Surrogate-model predictions

compound & symmetry & system & functional & result \\
\hline
2H-WS$_{2}$ & - & nearest-neighbor Cl$_\text{S}$–Ti$_\text{W}$ pair & ML-predicted DFT-HSE06 & binding energy (positive if they attract) (Cl_S(+1) + Ti_W(-1) → Cl_S–Ti_W(0)) 1.08 eV \\
wurtzite AlN & - & nearest-neighbor As$_\text{Al}$–Fe$_\text{Al}$ pair & ML-estimated DFT-HSE06 & binding energy (positive if they attract) (As_Al(0) + Fe_Al(0) → As_Al–Fe_Al(0)) 0.65 eV \\
wurtzite GaN & P63mc & Lu on Ga's site next to interstitial Ni & ML-predicted DFT-HSE06 & binding energy (positive if they attract) (Fermi level at the valence band's top) 0.2 eV \\
theta-Al$_{2}$O$_{3}$ & - & nearest-neighbor P$_\text{O}$–Sn$_\text{Al}$ pair & estimated DFT-HSE06 & binding energy (positive if they attract) (Fermi level at mid-gap) 1.62 eV \\
monoclinic HfO2 & P21/c & Sr on Hf's site next to interstitial Mn & ML-estimated DFT-HSE06 & binding energy (positive if they attract) (Sr_Hf(-2) + Mn_i(+2) → Sr_Hf–Mn_i(0)) 1.41 eV \\
ordered Hf$_{0.5}$Zr$_{0.5}$O$_{2}$ & Pc, #7 & nearest-neighbor C$_\text{O}$–Fe$_\text{i}$ pair, atomically ordered alloy & estimated DFT-HSE06 & binding energy (positive if they attract) (C_O(-2) + Fe_i(+1) → C_O–Fe_i(-1)) 1.13 eV \\
beta-Ga$_{2}$O$_{3}$ & C2/m, #12 & nearest-neighbor Fe$_\text{Ga}$–Y$_\text{Ga}$ pair & surrogate DFT-HSE06 & binding energy (positive if they attract) (Fermi level at the host's own trapped hole's level) 0.19 eV \\
diamond cubic Si & - & nearest-neighbor Fe$_\text{i}$–Li$_\text{i}$ pair & ML-DFT-HSE06 & binding energy (positive if they attract) (between neutral defects) 0.17 eV \\
zinc-blende GaAs & - & nearest-neighbor Hf$_\text{Ga}$–W$_\text{Ga}$ pair & ML-predicted DFT-HSE06 & binding energy (positive if they attract) (Hf_Ga(+1) + W_Ga(0) → Hf_Ga–W_Ga(+1)) 0.17 eV \\
4H-SiC & - & Pt atom occupying a C lattice site next to a vanadium atom occupying a Si lattice site & surrogate DFT-HSE06 & binding energy (positive if they attract) (Fermi level at the conduction band's bottom) 0.63 eV \\
zinc-blende InP & F-43m & interstitial Cr next to interstitial Fe & ML-DFT-HSE06 & binding energy (positive if they attract) (Fermi level at the valence band's top) -0.47 eV \\
InGaZnO4 & P2/m & Hf on In's site next to interstitial Co, an ordered alloy & ML-DFT-HSE06 & binding energy (positive if they attract) (Hf_In(+1) + Co_i(+3) → Hf_In–Co_i(+4)) -0.92 eV \\
hexagonal BN & - & nearest-neighbor In$_\text{B}$–Li$_\text{i}$ pair & surrogate DFT-HSE06 & binding energy (positive if they attract) (Fermi level at mid-gap) 0.79 eV \\
CaF2 & Fm-3m & Si on Ca's site next to interstitial Cl & surrogate DFT-HSE06 & binding energy (positive if they attract) (Si_Ca(0) + Cl_i(-1) → Si_Ca–Cl_i(-1)) 1.21 eV \\
bixbyite In$_{2}$O$_{3}$ & Ia$\bar{3}$, #206 & nearest-neighbor Cu$_\text{i}$–F$_\text{i}$ pair & ML-predicted DFT-HSE06 & binding energy (positive if they attract) (between neutral defects) 2.35 eV \\
monoclinic ZrO$_{2}$ & - & nearest-neighbor Al$_\text{Zr}$–C$_\text{Zr}$ pair & ML-DFT-HSE06 & binding energy (positive if they attract) (Al_Zr(0) + C_Zr(0) → Al_Zr–C_Zr(0)) 0.98 eV \\